Surrogate-model predictions (not first-principles results)

With ML-r2SCAN, we obtain for trigonal Pd2Au(10-10) surface [P-3m1, no. 164] a work function of 5.13 eV.

Calculations on cubic FeNiAl2(110) surface [Fm-3m, no. 225] with ML-r2SCAN+rVV10 yield a work function of 4.84 eV.